Predictions of a model fitted to DFT for real and hypothetical materials

Sb(01-12)/1L InSe was studied in ML-r2SCAN+rVV10 with HSE06 band edges (remark: this method failed a lab check), where its electron barrier height equals 0.28 eV.
Within ML-r2SCAN+rVV10 with HSE06 band edges, monolayer MoS2 on Pd(100) (remark: this method failed a lab check) is found to have an electron barrier height of 0.94 eV.
Rh(111)/1L ZrS2 was studied in ML-r2SCAN+rVV10 with HSE06 band edges (remark: this method failed a lab check), where its electron barrier height equals 0.64 eV.
PdTe2/1L MoSe2 was studied in ML-r2SCAN+rVV10 with HSE06 band edges (remark: this method failed a lab check), where its electron barrier height equals 0.92 eV.
monolayer Sb2Te3 on ZrSiS was studied in ML-r2SCAN+rVV10 with HSE06 band edges (remark: this method failed a lab check), where its electron barrier height equals 0.22 eV.
Td-WTe2/1L h-BN was studied in ML-r2SCAN+rVV10 with HSE06 band edges (remark: this method failed a lab check), where its electron barrier height equals 3.49 eV.
Within ML-r2SCAN+rVV10 with HSE06 band edges, In(001)/1L WS2 (remark: this method failed a lab check) is found to have an electron barrier height of 0.48 eV.
Within ML-r2SCAN+rVV10 with HSE06 band edges, Tl(10-10)/1L GaTe (remark: this method failed a lab check) is found to have an electron barrier height of 0.39 eV.
TiSe2/1L BiOCl was studied in ML-r2SCAN+rVV10 with HSE06 band edges (remark: this method failed a lab check), where its electron barrier height equals 0.79 eV.
Within ML-r2SCAN+rVV10 with HSE06 band edges, PtTe/1L ZrNCl (remark: this method failed a lab check) is found to have an electron barrier height of 0.29 eV.
Ga(010)/1L α-In2Se3 (tetrahedral In down) was studied in ML-r2SCAN+rVV10 with HSE06 band edges (remark: this method failed a lab check), where its electron barrier height equals 0.32 eV.
Within ML-r2SCAN+rVV10 with HSE06 band edges, TiN(110)/1L phosphorene (remark: this method failed a lab check) is found to have an electron barrier height of 0.42 eV.
Pd(110)/1L Sb2Te3 was studied in ML-r2SCAN+rVV10 with HSE06 band edges (remark: this method failed a lab check), where its electron barrier height equals 0.07 eV.
Within ML-r2SCAN+rVV10 with HSE06 band edges, TiS2/1L ZrSe3 (remark: this method failed a lab check) is found to have an electron barrier height of 1.04 eV.
Within ML-r2SCAN+rVV10 with HSE06 band edges, monolayer Bi2Te3 on Au(111) (remark: this method failed a lab check) is found to have an electron barrier height of -0.60 eV.
Within ML-r2SCAN+rVV10 with HSE06 band edges, Pd(100)/1L PdSe2 (remark: this method failed a lab check) is found to have an electron barrier height of 0.98 eV.
Within ML-r2SCAN+rVV10 with HSE06 band edges, monolayer α-In2Se3 (tetrahedral In down) on Pd(100) (remark: this method failed a lab check) is found to have an electron barrier height of 0.42 eV.
Within ML-r2SCAN+rVV10 with HSE06 band edges, Y(0001)/1L GeSe (remark: this method failed a lab check) is found to have an electron barrier height of 1.00 eV.
Within ML-r2SCAN+rVV10 with HSE06 band edges, HfSiS/1L Bi2Se3 (remark: this method failed a lab check) is found to have an electron barrier height of -0.56 eV.
Within ML-r2SCAN+rVV10 with HSE06 band edges, In(101)/1L HfSe2 (remark: this method failed a lab check) is found to have an electron barrier height of 0.18 eV.
Pd3Sn(111)/1L α-In2Se3 (tetrahedral In down) was studied in ML-r2SCAN+rVV10 with HSE06 band edges (remark: this method failed a lab check), where its electron barrier height equals 0.51 eV.
Within ML-r2SCAN+rVV10 with HSE06 band edges, monolayer PdSe2 on Sn(100) (remark: this method failed a lab check) is found to have an electron barrier height of 0.69 eV.
PtTe/1L PtTe2 was studied in ML-r2SCAN+rVV10 with HSE06 band edges (remark: this method failed a lab check), where its electron barrier height equals 0.79 eV.
Within ML-r2SCAN+rVV10 with HSE06 band edges, As(01-12)/1L h-BN (remark: this method failed a lab check) is found to have an electron barrier height of 3.27 eV.